Machine-learning estimates, not calculations

Compound, Theory, Remark, Work of separation [J/m²]
Im-3m Li(110) on Pm-3m NbIr3(100), ML-estimated r2SCAN+rVV10, -, 3.52
BaNb4O6(100)/LaCuOSe(100) interface, ML-estimated r2SCAN+rVV10, this method failed a lab check: work of separation, 1.73
TiAl-terminated Ti3AlN(111) with a Ca(001) overlayer, ML-estimated r2SCAN+rVV10, "this method has passed no lab check, and failed one on pairs that react", 1.87
Pd5B2(100)/PtSn(10-10) interface, ML-estimated r2SCAN+rVV10, -, 2.48
Ni3Se2(01-12)/TlBiS2(10-14) interface, ML-estimated r2SCAN+rVV10, this method failed a lab check: work of separation, 0.37
Ti5Si3(10-11)/Ho(10-10) interface, ML-estimated r2SCAN+rVV10, -, 3.03
TaIrTe4(001)/tetragonal HfO2(001) interface, ML-estimated r2SCAN+rVV10, this method failed a lab check: work of separation, 0.3
NdHg(111)/CrO2(110) interface, ML-estimated r2SCAN+rVV10, -, 3.25
MgSe(100)/AcOCl(001) interface, ML-estimated r2SCAN+rVV10, -, 0.32
Au(111)/Tm2O2S(0001) interface, ML-estimated r2SCAN+rVV10, this method failed a lab check: work of separation, 0.77
Pm-3m ScPt(110) on P63/mmc Mg(0001), ML-estimated r2SCAN+rVV10, -, 1.86
Fm-3m Al(111) on Pm-3n W(111), ML-estimated r2SCAN+rVV10, -, 4.85
TiPtSn(100)/PbBrF(001) interface, ML-estimated r2SCAN+rVV10, -, 0.85
Ti(0001) on B-ended ScB2(0001) (aluminium diboride structure), ML-estimated r2SCAN+rVV10, "this method has passed no lab check, and failed one on pairs that react", 7.07
Ni(110)/ZnTe(100) interface, ML-estimated r2SCAN+rVV10, this method failed a lab check: work of separation, 1.77
Fm-3m Cu(110) on P6/mmm ScB2(0001), ML-estimated r2SCAN+rVV10, -, 4.1
PdTe(0001)/Cr2AlC(10-10) interface, ML-estimated r2SCAN+rVV10, -, 1.75
ZrB2(10-11)/LaSb(100) interface, ML-estimated r2SCAN+rVV10, -, 2.06
Tl2PtCl6(110)/Bi2S3(100) interface, ML-estimated r2SCAN+rVV10, -, 0.21
Ti2GaN(0001)/TlBiS2(01-12) interface, ML-estimated r2SCAN+rVV10, this method failed a lab check: work of separation, 2.82
Pm-3m Ti3InN(100) on Im-3m Ir3Ge7(100), ML-estimated r2SCAN+rVV10, -, 3.18
Pnma NiSi(001) on Pm-3m BaMoO3(100), ML-estimated r2SCAN+rVV10, -, 2.03
TiSi2(010) [Cmcm]/ScB2(11-20) interface, ML-estimated r2SCAN+rVV10, -, 3.35
NbO(110)/TaO2(100) interface, ML-estimated r2SCAN+rVV10, -, 1.4